Machine-learning estimates, not calculations

HfO2, 0 state of interstitial Fe, polar orthorhombic; estimated r2SCAN; activation energy for migration: 1.55 eV